Estimates, from a fitted model

For each compound: ML-estimated formation enthalpy [eV/at.]; ML-estimated total thermal conductivity [W/(m K)]
Fe1.2Gd0.8Se3O19.75H15.5: -1.2, 1.6
Y<sub>4</sub>O<sub>3</sub>: -2.7, 13
Si13Sb: 0.00, 19
Cs2LiLaCl6: -2.5, 0.67
GdSCl: -2.5, 1.4
V<sub>0.85</sub>Re<sub>0.15</sub>Cl<sub>2</sub>: -1.5, 1.8
CsBi<sub>2</sub>Br<sub>7</sub>: -1.0, 0.29
SmH<sub>3</sub>: -0.61, 5.3
Li<sub>2</sub>CoSnSe<sub>4</sub>: -0.78, 2.6
Cd<sub>3</sub>O<sub>5</sub>: -0.9, 5.1
Ti<sub>4</sub>Ge: -0.40, 10
Eu<sub>2</sub>Ga: -0.48, 1.3
AgAlH<sub>2</sub>CO<sub>5</sub>: -1.7, 1.5
Y4As6O15: -2.5, 3.4
YSi<sub>5</sub>: -0.21, 11
La2Bi: -0.9, 4.4
ReAg<sub>7</sub>Hg<sub>3</sub>S<sub>10</sub>: -0.21, 0.30
Cs<sub>4</sub>B<sub>2</sub>O<sub>5</sub>: -2.3, 1.0
SrBr<sub>2</sub>(H<sub>2</sub>O)<sub>2</sub>: -1.5, 1.2
Y<sub>3</sub>SeBrO<sub>3</sub>: -3.4, 3.0
ScGe<sub>2</sub>F<sub>7</sub>: -2.9, 1.4
ZnAgTaCl<sub>8</sub>: -1.3, 0.55
AlRhO4: -1.9, 15
LiNdF<sub>4</sub>: -4.0, 4.1
Ga<sub>2</sub>Ge<sub>3</sub>Cl<sub>12</sub>: -1.1, 0.9
Fe<sub>3</sub>SbF<sub>14</sub>: -2.4, 2.6
EuSn<sub>2</sub>: -0.66, 11
Ca<sub>5</sub>V<sub>4</sub>: 0.13, 7.3
RbYbPdBr<sub>3</sub>Cl<sub>3</sub>: -1.6, 0.9
FeH<sub>2</sub>: 0.00, 21
CaCuSi<sub>3</sub>: -0.32, 36